- CaRhPdIn2 [P4/nmm]: ML-DFT (r2SCAN) unscreened Drude plasma energy 4.5 eV
- Sr4Zn4N [I4/mmm]: ML-DFT (r2SCAN) unscreened Drude plasma energy 3.2 eV
- Ca9Fe3Ag3Pt7 [P1]: ML-DFT (r2SCAN) unscreened Drude plasma energy 2.2 eV
- Cr3InSnS2 [R-3m]: ML-DFT (r2SCAN) unscreened Drude plasma energy 2.4 eV
- Ag3Zn6Ga2 [C2/m]: ML-DFT (r2SCAN) unscreened Drude plasma energy 6.9 eV
- Fe4RuIr5 [P4/mmm]: ML-DFT (r2SCAN) unscreened Drude plasma energy 4.4 eV
- Sc4B5In [P4/mmm]: ML-DFT (r2SCAN) unscreened Drude plasma energy 4.0 eV
- Sc2CrTaH4 [P2/m]: ML-DFT (r2SCAN) unscreened Drude plasma energy 2.6 eV
- Ca3CuGa3 [C2/m]: ML-DFT (r2SCAN) unscreened Drude plasma energy 3.3 eV
- YMg2Co3Ag15Sn6 [P6/mmm]: ML-DFT (r2SCAN) unscreened Drude plasma energy 3.3 eV
- Y2Al2Sn [Cmmm]: ML-DFT (r2SCAN) unscreened Drude plasma energy 3.7 eV
- Ta2VFe3 [I4/mmm]: ML-DFT (r2SCAN) unscreened Drude plasma energy 4.5 eV